Learned estimates of DFT results for known or invented materials:

| compound | space group | method | result |
|---|---|---|---|
| orthorhombic lanthanum gallium oxide (La<sub>2</sub>Ga<sub>4</sub>O<sub>9</sub>) | #55 | ML-HSE | electronic permittivity 3.6 |
| trigonal lithium palladium nitride (Li<sub>2</sub>PdN<sub>2</sub>) | #164 | ML-HSE | electronic permittivity 10 |
| trigonal yttrium manganese gallium oxide (YMnGaO<sub>5</sub>) | #156 | ML-r²SCAN+U and HSE06 | electronic permittivity 4.8 |
| orthorhombic O2 S1 Sb4 Se3 | #26 | ML-HSE | electronic permittivity 11 |
| SrMg2As2 | P-3m1 | ML-r²SCAN | electronic permittivity 7.5 |
| monoclinic Br1 Cd2 Cu4 I10 Ir1 | #9 | ML-r²SCAN and r²SCAN+rVV10 | electronic permittivity 5.7 |
| KHg2Br5 | P21/m | ML-r²SCAN | electronic permittivity 3.9 |
| cubic potassium hydride | #225 | ML-r²SCAN and r²SCAN+rVV10 | electronic permittivity 2.5 |
| Zn3FeSbO7 | I4mm | ML-HSE | electronic permittivity 4.1 |
| triclinic La5 N2 O14 Y1 | #2 | ML-HSE | electronic permittivity 3.5 |
| monoclinic B1 In1 La2 O6 | #12 | ML-r²SCAN | electronic permittivity 4.2 |
| Tl12GaSn4SbS18 | Cm | ML-r²SCAN | electronic permittivity by r2SCAN 7.1 |
| orthorhombic As1 Cs2 O8 P1 Zn2 | #33 | ML-r²SCANh | electronic permittivity 2.6 |
| monoclinic mercurous tungstate | #15 | ML-r²SCAN | electronic permittivity 5.8 |
| monoclinic Ca1 O12 P3 Ti1 W1 | #9 | ML-r²SCAN+U and HSE06 | electronic permittivity 3.1 |
| tetragonal calcium silver oxide (CaAg<sub>2</sub>O<sub>2</sub>) | #141 | ML-r²SCAN | electronic permittivity by r2SCAN 5.9 |
| Ca2C2Te | C2/m | ML-r²SCAN | electronic permittivity 5.2 |
| triclinic AlH<sub>21</sub>C<sub>18</sub>N<sub>6</sub> | #2 | ML-r²SCAN | electronic permittivity 2.7 |
| Rb3NaBe2F8 | P-3m1 | ML-HSE | electronic permittivity 1.9 |
| triclinic beryllium pyrophosphate | #2 | ML-r²SCAN | electronic permittivity 2.7 |
| triclinic F12 Fe1 Hf1 Mn1 Pu1 | #2 | ML-r²SCAN+U and HSE06 | electronic permittivity 2.2 |
| orthorhombic Ac1 F1 O3 Te1 | #52 | ML-r²SCAN | electronic permittivity 3.3 |
| monoclinic strontium vanadium selenide (Sr<sub>2</sub>VSe<sub>4</sub>) | #11 | ML-HSE | electronic permittivity 6.0 |
| monoclinic potassium cerium hafnium sulfide (K<sub>2</sub>Ce<sub>2</sub>HfS<sub>6</sub>) | #12 | ML-r²SCAN and r²SCAN+rVV10 | electronic permittivity 4.7 |